Estimated by a model fitted to DFT

Q: What does ML-estimated r²SCAN+rVV10 give for Ni(110) on a TbAsO4(100) substrate (remark: this method failed a lab check: work of separation)?
A: The separation work is 1.28 J m⁻².

Q: What does ML-estimated r²SCAN+rVV10 give for GaP(100) on a HfGeTe4(010) substrate?
A: The separation work is 0.28 J m⁻².

Q: What does ML-estimated r²SCAN+rVV10 give for HfMo2(100) on a VB(010) substrate?
A: The separation work is 4.9 J m⁻².

Q: What does ML-estimated r²SCAN+rVV10 give for Im-3m Mo(111) on P-3m1 MgBr2(0001) (remark: this method failed a lab check: work of separation)?
A: The separation work is 0.48 J m⁻².

Task: estimate the ML-estimated r²SCAN+rVV10 result for LaGa2(0001) on a SiC(110) (F-43m) substrate (remark: this method failed a lab check: work of separation).
Answer: separation work 2.65 J m⁻²

Task: estimate the ML-estimated r²SCAN+rVV10 result for β-W(110) on a TiSi(001) substrate.
Answer: separation work 4.02 J m⁻²

Task: estimate the ML-estimated r²SCAN+rVV10 result for Cmcm YGe(010) on P63/mmc RhTe(10-11).
Answer: separation work 2.24 J m⁻²

Q: What does ML-estimated r²SCAN+rVV10 give for NdSb(100) on a ScPt(110) substrate?
A: The separation work is 1.48 J m⁻².

Task: estimate the ML-estimated r²SCAN+rVV10 result for HoN(100) on a hexagonal CdSe(11-20) substrate.
Answer: separation work 0.55 J m⁻²

Q: What does ML-estimated r²SCAN+rVV10 give for Co2FeAl(110) on a P(010) substrate (remark: this method failed a lab check: work of separation)?
A: The separation work is 1.93 J m⁻².

Q: What does ML-estimated r²SCAN+rVV10 give for BAs(110) on a ZnCr2O4(110) substrate?
A: The separation work is 1.96 J m⁻².

Task: estimate the ML-estimated r²SCAN+rVV10 result for YSe(100) on a PtSb(10-11) substrate.
Answer: separation work 1.98 J m⁻²

Q: What does ML-estimated r²SCAN+rVV10 give for TaNi2(110) on a SrTl(111) substrate?
A: The separation work is 2.16 J m⁻².

Task: estimate the ML-estimated r²SCAN+rVV10 result for TaNi2(001) on a NaRhO2(10-14) substrate (remark: this method failed a lab check: work of separation).
Answer: separation work 3.35 J m⁻²

Q: What does ML-estimated r²SCAN+rVV10 give for NiB(110) on a monoclinic Al2O3(100) substrate (remark: this method failed a lab check: work of separation)?
A: The separation work is 0.88 J m⁻².

Q: What does ML-estimated r²SCAN+rVV10 give for P63/mmc AlTi4N3(0001) on Pm-3n Nb3Pt(100)?
A: The separation work is 5.01 J m⁻².

Task: estimate the ML-estimated r²SCAN+rVV10 result for BaNbO3(100) on a BaS3(100) substrate (remark: this method failed a lab check: work of separation).
Answer: separation work 1.53 J m⁻²

Task: estimate the ML-estimated r²SCAN+rVV10 result for the La(001)/C40-type TaSi2(10−11) interface (remark: this method has passed no lab check, and failed one on pairs that react).
Answer: ideal work of separation (W_sep) 2.65 J m⁻²

Q: What does ML-estimated r²SCAN+rVV10 give for NbC(100) on a TiW(111) [bcc (111)] substrate?
A: The separation work is 3.78 J m⁻².

Q: What does ML-estimated r²SCAN+rVV10 give for YB2(10-11) on a NbTe4(100) substrate?
A: The separation work is 1.38 J m⁻².

Q: What does ML-estimated r²SCAN+rVV10 give for I41md TaP(103) on Fd-3m C(100) (remark: this method failed a lab check: work of separation)?
A: The separation work is 2.75 J m⁻².

Q: What does ML-estimated r²SCAN+rVV10 give for P63/mmc WSe2(0001) on Pm-3m KZnF3(110)?
A: The separation work is 0.26 J m⁻².

Task: estimate the ML-estimated r²SCAN+rVV10 result for TiSi(210) on a TaSb2(10-1) substrate.
Answer: separation work 1.35 J m⁻²

Task: estimate the ML-estimated r²SCAN+rVV10 result for Rb2Te(111) on a LiI(110) substrate.
Answer: separation work 0.22 J m⁻²

Task: estimate the ML-estimated r²SCAN+rVV10 result for Zr3Te(100) on a cubic CsPbBr3(100) substrate (remark: this method failed a lab check: work of separation).
Answer: separation work 1.53 J m⁻²

Task: estimate the ML-estimated r²SCAN+rVV10 result for YSi(010) on an YGe3(001) substrate.
Answer: separation work 1.83 J m⁻²

Q: What does ML-estimated r²SCAN+rVV10 give for YNi2(110) on a Co2Si(001) substrate?
A: The separation work is 4.56 J m⁻².

Q: What does ML-estimated r²SCAN+rVV10 give for the Ta(110)/CuAl2-type Mo2B(101) interface (remark: this method has passed no lab check, and failed one on pairs that react)?
A: The ideal work of separation (W_sep) is 5.33 J m⁻².

Task: estimate the ML-estimated r²SCAN+rVV10 result for the Al3Sc(111)/wurtzite-type BeO(10−10) interface (remark: this method failed a lab check: a work of adhesion's change between two substrates).
Answer: ideal work of separation (W_sep) 0.63 J m⁻²

Task: estimate the ML-estimated r²SCAN+rVV10 result for YGe3(010) on a Ba4As2O(001) substrate (remark: this method failed a lab check: work of separation).
Answer: separation work 1.03 J m⁻²

Task: estimate the ML-estimated r²SCAN+rVV10 result for Au(111) on a NbB(010) substrate.
Answer: separation work 3.62 J m⁻²

Q: What does ML-estimated r²SCAN+rVV10 give for Cmcm CaSO4(001) on Immm CsS(011)?
A: The separation work is 0.26 J m⁻².